Estimates, from a fitted model

For each compound: ML-estimated average volume per atom [Å³]; ML-estimated formation enthalpy [eV/atom]
Zn2TeCl2S3, 25, -0.74
Ge$_{0.995}$Ti$_{0.005}$S, 21, -0.37
PbW$_{0.8}$S$_{0.2}$O$_4$, 14.9, -1.9
Cs2Hg2PtCl8, 30, -1.2
RbSe15, 29, -0.11
Ba$_5$Nb$_2$I$_2$O$_9$, 21, -3.0
K$_2$MgH$_{12}$W$_2$O$_{14}$, 11.3, -1.6
TeC$_2$N$_2$, 21, 0.64
K$_2$Zn$_3$S$_4$O$_{12}$, 15.6, -1.7
NaO$_7$SrVY$_2$, 13.9, -3.2
MnSnBr$_3$C$_5$O$_5$ (P2$_1$/c, No. 14), 22, -0.8
NaZn$_4$P$_3$, 18.9, -0.39
Na$_3$NbSe$_4$, 26, -1.1
Li$_{15}$Sn$_4$, 17.8, -0.42
EuSn$_2$S$_4$, 24, -1.1
Mn$_2$GeTe$_4$, 28, -0.36